ML-RPBE gives the (10-10) surface of AlVC (space group P3m1) a RPBE-calculated adsorption energy E_ads for CO of -1.2 eV.